Formula & Space group & Functional & Result \\
\hline
Sc$_2$IrO$_5$ & P1, No. 1 & ML-r2SCAN & elastic constant (C66) 83.2 GPa \\
Ti$_{11}$S$_7$N & P$\bar{4}$n2, No. 118 & ML-r2SCAN & lowest plasmon 20.2 eV \\
GaAs$_{1-x}$P$_x$ (x = 0.4375)/AlP$_{1-x}$Sb$_x$ (x = 0.3125) heterojunction grown on GaAs(001) & - & ML-HSE06 + spin-orbit coupling & estimated first layer's gap 1.68 eV \\
CaAu11Ga & C2/m & ML-r2SCAN & cohesive energy with spin-orbit coupling 3.65 eV/atom \\
Y$_3$Ti$_3$Ag$_5$Pd$_5$ & Fm$\bar{3}$, No. 202 & ML-r2SCAN & Poisson ratio 0.357 \\
LiMg$_2$AgP$_2$ & P23, No. 195 & ML-r2SCAN & total infrared intensity 3154 km/mol \\
R-3m YOF(0001) on R3m GeTe(11-20) & - & ML-r2SCAN+rVV10 & interface dipole -0.20 eV \\
Hf2V2C3 & C2/m & ML-r2SCAN & reflectance (450 nm) 44.0 % \\